Estimates for ideal, clean interfaces

Within surrogate r2SCAN+rVV10, the SrAu2O4(110)/PbSe(111) interface is found to have a work of separation (WoS) of 1.39 J/m^2.

Within surrogate r2SCAN+rVV10, P4/mmm BaNb4O6(001) on P-3m1 Er2O2Se(01-11) (remark: this method failed a lab check: work of separation) is found to have a work of separation (WoS) of 1.06 J/m^2.